{"formula": "NiP3 on c-BN(001)", "xc": "ML-r2SCAN with HSE06 band edges", "remark": "this method failed a lab check", "n-type Schottky barrier [eV]": 3.1}
{"formula": "ZnBiP", "sg": "P2_1/m, No. 11", "case": "(010) slab", "xc": "ML-r2SCAN+rVV10", "surface energy [J/m^2]": 0.5}
{"formula": "C13H4O2Se5", "sg": "P-1, No. 2", "xc": "ML-r2SCAN+rVV10", "effective mass of electrons [m₀]": 3}
{"formula": "double-layer NiC4N2F8O4", "xc": "ML-r2SCAN+rVV10", "remark": "this method failed a lab check", "interlayer separation energy [J/m^2]": 0.18}
{"formula": "S31Sb6Se63 glass", "xc": "ML-r2SCAN with HSE06's shift", "remark": "a learned potential made the glass; this method failed a lab check", "estimated Eg (Tauc) [eV]": 1.6}
{"formula": "Cd(BF4)3", "sg": "P63/m", "xc": "ML-r2SCAN meta-GGA", "remark": "without LO-TO splitting", "ω_max(Γ) [cm^-1]": 1110}
{"formula": "AlGaN2(0001) with a NiGe overlayer", "xc": "ML-r2SCAN meta-GGA", "interfacial energy [J/m^2]": 1.7}
{"formula": "CaSm16Cu7Sb32", "sg": "I-42m, No. 121", "xc": "ML-r2SCAN+rVV10", "remark": "4f levels left out", "estimated band gap Eg [eV]": 0.0}
{"formula": "amorphous W59Ta41", "xc": "ML-r2SCAN meta-GGA", "remark": "a learned potential made the glass", "ΔEf [eV atom⁻¹]": 0.3}
{"formula": "BaFe6As4O20", "sg": "P-1, No. 2", "xc": "ML-r2SCAN+U", "shear modulus of elasticity [GPa]": 52}
{"formula": "FrCsPtSb2", "sg": "Cmcm, No. 63", "xc": "ML-r2SCAN+rVV10", "effective mass of electrons [m₀]": 0.6}
{"formula": "Ca8Mg2In", "sg": "Imm2", "case": "(010) surface", "xc": "ML-r2SCAN+rVV10", "surface energy [J/m^2]": 0.6}